KBaZnInSe4 (P4/nbm, no. 125) | ML-r²SCAN+rVV10 | shear modulus μ: 18.8 GPa
Si(110) with an InGaN2(010) [wurtzite (10-10)] overlayer, fit 3 | ML-r²SCAN+rVV10 (remark: this method failed a lab check) | W_sep: 2.69 J/m2
Ba2InSbO6 (Fm-3m), C on O's site | ML-r²SCAN with HSE06 band edges (remark: further charges may be stable) | donor level (+1/0) above Ev: 2.35 eV
Zr5Pb2C3 (R-3m, no. 166), (11-20) surface | an ML model of the study of adsorption in HSE06 (starting from r²SCAN's structures) | HSE06 adsorption energy of S: -2.91 eV
MnNi2 (Pnma, no. 62) | ML-r²SCAN, quasi-harmonic to first order | r²SCAN orientation-averaged coefficient of linear thermal expansion at room temperature: 12.1 ×10⁻⁶ K⁻¹
C12H10Sr2O16 (P-1, no. 2), (010) surface, from the bulk band edges | ML-r²SCAN+rVV10 | ionization energy: 6.41 eV
MgTe(10-10) with a Ta2C(0001) overlayer | ML-r²SCAN+rVV10 (remark: this method failed a lab check) | W_sep: 1.83 J/m2
PtCoO2(01-12) with an In(101) overlayer, fit 2 | ML-r²SCAN+rVV10 (remark: this method failed a lab check) | W_sep: 1.64 J/m2
SnNbCl6 (P-1) | ML-HSE06+D3 | formation energy: -1.33 eV atom⁻¹
FeNi(100) with a LaMg3(110) overlayer, fit 3 | ML-r²SCAN+rVV10 (remark: this method failed a lab check) | W_sep: 3.09 J/m2
amorphous Zr44Co24Ti32 | ML-DFT-r2SCAN (remark: a learned potential made the glass) | formation energy per atom: -0.03 eV atom⁻¹
SmMnSn (Pnma, no. 62) | ML-DFT-r2SCAN | plasma energy ħω_p: 1.59 eV
HfBi (Cmcm) | ML-DFT-r2SCAN | room-temperature resistivity: 64 μΩ·cm
Nb3Ir on InP(110) | ML-r²SCAN with HSE06 band edges (remark: this method failed a lab check) | n-type SBH: 0.33 eV
BaIrSi3 (I4mm, no. 107) | ML-PBEsol + SOC | room-temperature resistivity: 34.0 μΩ·cm
LiGeSbF6 (P3, no. 143) | ML-r²SCAN+rVV10 | formation energy: -2.55 eV atom⁻¹
RbCaF3(110) with a TiSi2(010) [Cmcm] overlayer | ML-r²SCAN+rVV10 (remark: this method failed a lab check) | W_sep: 0.99 J/m2
Pt3Sn(111) on a LiAlO2(100) substrate | ML-r²SCAN+rVV10 with HSE06 band edges | n-type SBH: 3.02 eV
ZrNbC2 (I41/amd, no. 141), interchange of one Zr atom and one Nb atom, charge: 0 | ML-DFT-r2SCAN | energy required to interchange two atoms on nearby lattice sites: -0.09 eV
Ti4CuGa11 (I4/mmm, no. 139), (103) surface | an ML model of the study of adsorption in HSE06+D4 (starting from r²SCAN's structures) | E_ads(H) from HSE06+D4: -0.41 eV
Zn3Ta on amorphous HfSiO4 with 4.5 O/nm² between them | ML-DFT-r2SCAN (remark: a learned potential made the glass) | unrelaxed W_sep: 1.66 J/m2
InGaP2(100) [zincblende (110)] with a WC(10-10) overlayer | ML-r²SCAN+rVV10 (remark: this method failed a lab check) | W_sep: 1.98 J/m2
BeZnTeSe (F-43m) | ML-DFT-HSE06 | electronic part of the relative permittivity (εel): 6.61
Cs4Mg3F10 (Cmce, no. 64) | ML-TASK | predicted band gap Eg: 7.71 eV